Estimates, from a fitted model

Lab notebook, p. 12: GaCoFe, ML-estimated elastic constant C11 = 239 gigapascals